Learned estimates of DFT results for real and hypothetical materials (not simulated directly)

At the ML-r2SCAN+rVV10 level, two-layer CaBr2O4 (remark: this method failed a lab check) shows a W_sep of 0.364 J/m2.